Surrogate-model predictions

{"formula": "monoclinic ZrO2", "sg": "P21/c", "case": "Mg on Zr's site next to Mo on Zr's site", "xc": "estimated hybrid DFT (HSE06)", "complex binding energy (> 0 is attractive) for Mg(Zr) (q = 0) + Mo(Zr) (q = +2) ⇌ (Mg(Zr)–Mo(Zr)) (q = +2) [eV]": 0.28}
{"formula": "4H-silicon carbide", "case": "complex formed by nitrogen at an interstitial site and iron at an interstitial site", "xc": "surrogate hybrid DFT (HSE06)", "complex binding energy (> 0 is attractive) for neutral defects [eV]": 1.96}
{"formula": "zircon-type hafnium silicate", "case": "complex formed by hydrogen at an interstitial site and a substitutional rhenium impurity at the hafnium site", "xc": "ML-hybrid DFT (HSE06)", "complex binding energy (> 0 is attractive) for Fermi energy at the valence band edge [eV]": -1.25}
{"formula": "silicon nitride", "sg": "#176", "case": "interstitial iron (Fe(i)) diffusion, β-phase, 2+ charge state", "xc": "ML-predicted DFT (r2SCAN)", "migration barrier [eV]": 0.36}
{"formula": "rutile (titanium dioxide)", "case": "complex formed by a substitutional tungsten impurity at the titanium site and a substitutional aluminum impurity at the titanium site", "xc": "ML-hybrid DFT (HSE06)", "complex binding energy (> 0 is attractive) for Al(Ti) (q = -1) + W(Ti) (q = 0) ⇌ (Al(Ti)–W(Ti)) (q = -1) [eV]": 0.06}
{"formula": "alpha-quartz germanium dioxide", "case": "complex formed by a substitutional silicon impurity at the germanium site and a substitutional beryllium impurity at the germanium site", "xc": "estimated hybrid DFT (HSE06)", "complex binding energy (> 0 is attractive) for Be(Ge) (q = 0) + Si(Ge) (q = 0) ⇌ (Be(Ge)–Si(Ge)) (q = 0) [eV]": 0.28}
{"formula": "hexagonal boron nitride", "case": "complex formed by a substitutional manganese impurity at the boron site and a boron antisite on the nitrogen site", "xc": "ML-predicted hybrid DFT (HSE06)", "remark": "shallow levels aren't counted", "double acceptor level (-/2-) above Ev [eV]": 4.9}
{"formula": "w-aluminum nitride", "case": "complex formed by a substitutional lithium impurity at the aluminum site and a substitutional arsenic impurity at the aluminum site", "xc": "ML-hybrid DFT (HSE06)", "remark": "shallow levels aren't counted", "transition level (0/2-) above Ev [eV]": 4.16}
{"formula": "carbon", "sg": "#227", "case": "complex formed by sodium at an interstitial site and a substitutional boron impurity", "xc": "ML-predicted hybrid DFT (HSE06)", "complex binding energy (> 0 is attractive) for B(C) (q = -1) + Na(i) (q = +1) ⇌ (B(C)–Na(i)) (q = 0) [eV]": 1.25}
{"formula": "hafnium oxide", "sg": "#14", "case": "vacancy-assisted diffusion of substitutional manganese on hafnium sites, monoclinic, 1- charge state", "xc": "surrogate DFT (r2SCAN)", "migration barrier [eV]": 3.05}
{"formula": "low quartz (silica)", "case": "complex formed by a substitutional niobium impurity at the silicon site and a substitutional magnesium impurity at the silicon site", "xc": "ML-estimated hybrid DFT (HSE06)", "complex binding energy (> 0 is attractive) for Fermi energy at the valence band edge [eV]": 0.49}
{"formula": "zirconium silicate", "sg": "#141", "case": "complex formed by a substitutional zinc impurity at the zirconium site and a substitutional calcium impurity at the zirconium site", "xc": "ML-hybrid DFT (HSE06)", "complex binding energy (> 0 is attractive) for Ca(Zr) (q = 0) + Zn(Zr) (q = 0) ⇌ (Ca(Zr)–Zn(Zr)) (q = 0) [eV]": 0.89}
{"formula": "wurtzite GaN", "sg": "P63mc", "case": "interstitial C next to interstitial N", "xc": "ML-predicted hybrid DFT (HSE06)", "complex binding energy (> 0 is attractive) for C(i) (q = 0) + N(i) (q = 0) ⇌ (C(i)–N(i)) (q = 0) [eV]": 2.25}
{"formula": "zinc-blende indium phosphide", "case": "complex formed by nickel at an interstitial site and a substitutional sodium impurity at the indium site", "xc": "ML-predicted hybrid DFT (HSE06)", "complex binding energy (> 0 is attractive) for Na(In) (q = -2) + Ni(i) (q = +1) ⇌ (Na(In)–Ni(i)) (q = -1) [eV]": 1.14}
{"formula": "zinc selenide", "sg": "#216", "case": "vacancy-assisted diffusion of substitutional carbon on selenium sites, zinc-blende, 2+ charge state", "xc": "estimated hybrid DFT (HSE06)", "migration barrier [eV]": 1.73}
{"formula": "ordered Si0.5Ge0.5", "sg": "#216", "case": "interstitial manganese (Mn(i)) diffusion, ordered zinc-blende, 1- charge state", "xc": "ML-predicted DFT (r2SCAN)", "migration barrier [eV]": 0.71}